ML-HSEsol predicts that copper(II) titanate (space group P-1, no. 2) (remark: without LO-TO splitting) has an ω_max(Γ) of 764 1/cm.

ML-DFT-HSE06 predicts that Tb2MgZrO6 (space group Ibca, no. 73) (remark: without LO-TO splitting) has an ω_max(Γ) of 686 1/cm.

ML-DFT-r2SCAN predicts that CaSm2Ga2O7 (space group Cc) (remark: without LO-TO splitting) has an ω_max(Γ) of 720 1/cm.

ML-r²SCAN+U gives Sr2La2CuMnO8 (space group C2) (remark: without LO-TO splitting) an ω_max(Γ) of 663 1/cm.

ML-r²SCAN+U predicts that Zn2SrTa2O8 (space group C2/c) (remark: without LO-TO splitting) has an ω_max(Γ) of 865 1/cm.

ML-r²SCAN+U gives K3Fe(PO4)2 (space group C2/c) (remark: without LO-TO splitting) an ω_max(Γ) of 1154 1/cm.

ML-r²SCANh gives Sr3ZnTcO6 (space group R-3c, no. 167) (remark: without LO-TO splitting) an ω_max(Γ) of 677 1/cm.

ML-r²SCAN+U predicts that CoRe2O8 (space group P-3m1, no. 164) (remark: without LO-TO splitting) has an ω_max(Γ) of 1044 1/cm.